Machine-learning estimates, not calculations

We ran ML-HSE06 on the nearest-neighbour configuration of the K_Ga substitutional defect and Ti occupying one Ga site in CuAu-I ordered InGaAs2 (space group P-4m2) (an ordered alloy) (remark: shallow levels aren't counted) and found that its position of the +1/0 level above the VBM is 0.1 eV.
We ran surrogate HSE06 on substitutional N on the O sublattice paired with interstitial K in α-Al2O3 (remark: shallow levels aren't counted) and found that its +2/+1 thermodynamic level below the CBM is 7.06 eV.
When the F_Si–V_Si complex in TiSi2 (space group Fddd) (C54) is calculated with surrogate r2SCAN, the kinetic barrier to long-range diffusion is 0.99 eV.
When Ca on the Ge sublattice adjacent to an interstitial Fe atom in diamond-cubic Ge (space group Fd-3m) is calculated with estimated HSE06, the binding energy (positive if they attract) (between neutral defects) is 1.08 eV.
We ran ML-predicted HSE06 on a complex of an interstitial Na atom and C at an interstitial site at nearest-neighbour separation in wurtzite AlN (space group P63mc) and found that its charge-conserving binding energy for C_i(-2) + Na_i(+1) → C_i–Na_i(-1) is 2.04 eV.
We ran estimated HSE06 on the nearest-neighbour pair of Y occupying one Ga site and substitutional Hf on the Ga site in β-Ga2O3 (space group C2/m) and found that its neutral complex dissociation energy is 0.07 eV.
We ran estimated r2SCAN on Re migration by the interstitial mechanism in Si (space group Fd-3m) (diamond-cubic, charge +1) and found that its migration barrier is 1.61 eV.
When the Te_O-Te_O complex in rutile GeO2 (space group P42/mnm) is calculated with ML-predicted HSE06, the binding energy when E_F lies at mid-gap is 0.41 eV.